At the ML-r²SCAN with HSE06 band edges level, RhIn on Si(111), with segregated Sc (remark: this method failed a lab check) shows an electron injection barrier of 0.51 eV.
According to ML-r²SCAN with HSE06 band edges, Zr2Rh on a Ga2AsP(001) substrate (remark: this method failed a lab check) has an electron injection barrier of 0.88 eV.
At the ML-r²SCAN with HSE06 band edges level, PdCoO2 on a Si(001) substrate (remark: this method failed a lab check) shows an electron injection barrier of 0.34 eV.
At the ML-r²SCAN with HSE06 band edges level, Zr3Ir on 6H-SiC(0001) (remark: this method failed a lab check) shows an electron injection barrier of 0.69 eV.
According to ML-r²SCAN with HSE06 band edges, Ta2Ni on an AlGaSb2(110) substrate (remark: this method failed a lab check) has an electron injection barrier of 0.41 eV.
At the ML-r²SCAN with HSE06 band edges level, AuSn on ZnO(000-1) (remark: this method failed a lab check) shows an electron injection barrier of 0.21 eV.
At the ML-r²SCAN with HSE06 band edges level, ScCo on 6H-SiC(0001) (remark: this method failed a lab check) shows an electron injection barrier of 1.00 eV.
At the ML-r²SCAN with HSE06 band edges level, CuAl on a CdS(000-1) substrate (remark: this method failed a lab check) shows an electron injection barrier of 0.15 eV.
At the ML-r²SCAN with HSE06 band edges level, TaAl3 on a SiGe(110) substrate (remark: this method failed a lab check) shows an electron injection barrier of 0.61 eV.
According to ML-r²SCAN with HSE06 band edges, MoB on Si(001), with segregated Au (remark: this method failed a lab check) has an electron injection barrier of 0.65 eV.
At the ML-r²SCAN with HSE06 band edges level, BeCu on InAlP2(001) (remark: this method failed a lab check) shows an electron injection barrier of 1.10 eV.
According to ML-r²SCAN with HSE06 band edges, W2B on a 4H-SiC(0001) substrate (remark: this method failed a lab check) has an electron injection barrier of 1.23 eV.
According to ML-r²SCAN with HSE06 band edges, HfIr3 on a 6H-SiC(0001) substrate (remark: this method failed a lab check) has an electron injection barrier of 1.18 eV.
At the ML-r²SCAN with HSE06 band edges level, V3Ge on a Si(111) substrate (remark: this method failed a lab check) shows an electron injection barrier of 0.40 eV.
According to ML-r²SCAN with HSE06 band edges, YIn3 on an InGaAs2(001) substrate (remark: this method failed a lab check) has an electron injection barrier of -0.41 eV.
According to ML-r²SCAN with HSE06 band edges, Zr3Si2 on an AlN(000-1) substrate (remark: this method failed a lab check) has an electron injection barrier of 2.37 eV.
At the ML-r²SCAN with HSE06 band edges level, Mo on an AlGaN2(000-1) substrate (remark: this method failed a lab check) shows an electron injection barrier of 1.90 eV.
At the ML-r²SCAN with HSE06 band edges level, CoAl on Si(001) (remark: this method failed a lab check) shows an electron injection barrier of 0.51 eV.
At the ML-r²SCAN with HSE06 band edges level, ZrCr2 on a Ge(001) substrate (remark: this method failed a lab check) shows an electron injection barrier of 0.45 eV.
At the ML-r²SCAN with HSE06 band edges level, Tl on a Ge(111) substrate (remark: this method failed a lab check) shows an electron injection barrier of 0.68 eV.
At the ML-r²SCAN with HSE06 band edges level, TiOs on a GaN(10-10) substrate (remark: this method failed a lab check) shows an electron injection barrier of 0.59 eV.
At the ML-r²SCAN with HSE06 band edges level, Au3Zn on ZnO(10-10) (remark: this method failed a lab check) shows an electron injection barrier of 0.11 eV.
At the ML-r²SCAN with HSE06 band edges level, TaIr3 on β-Ga2O3(001) (remark: this method failed a lab check) shows an electron injection barrier of 0.53 eV.
According to ML-r²SCAN with HSE06 band edges, Ni5Ga3 on an AlN(000-1) substrate (remark: this method failed a lab check) has an electron injection barrier of 2.96 eV.